{"formula": "monoclinic Al7KON7H", "sg": "C2/m, monoclinic", "xc": "ML-r²SCAN", "net magnetic moment [μB/atom]": 0.000}
{"formula": "Cr2In3Ge2", "sg": "C2/m", "xc": "ML-r²SCAN", "Young's modulus [GPa]": 75}